Estimates, from a fitted model

For each compound: ML-estimated lattice parameter a [nm]; ML-estimated enthalpy of formation [eV atom⁻¹]; ML-estimated Debye θ [K]
P4/n SnBr4O12: 0.87 -0.24 235
R3̄m CeGa₇.₇₅Fe₀.₂₅Pd₃: 0.87 -0.57 279
Fm3̄m Pb₀.₈₆Cd₀.₁₄Te: 0.70 -0.36 165
P4₂/mcm Ag₂TiCs₂Se₄: 0.621 -1.03 160
P6/mmm Cu₅Ta: 0.480 0.01 335
R-3c AgZr2(VO4)3: 0.83 -2.67 377
Fm3̄m Ce₀.₈Nd₀.₂O₁.₉₂₅: 0.557 -3.79 441
P6/mmm MgB₁.₆₆C₀.₃₄: 0.328 -0.28 993
Pm3̄m Pb₃Li: 0.436 -0.17 110
P63cm Dy0.6Y0.4SnH3: 0.610 -0.43 309
I4/m Mn₄Lu₈Ba₅O₂₁: 0.97 -3.26 333
F4̄3m OsNiNd₄: 1.16 -0.21 170
P6/mmm Bi₂Ba: 0.73 -0.76 141
P6₃/mcm Y₅Si₁.₂₇Ge₁.₇₃: 0.83 -0.90 335
P6₃/mcm EuK₃Ge₂O₇: 0.91 -2.38 324
P4/mmm Ga₃YBa₂O₈: 0.67 -2.87 383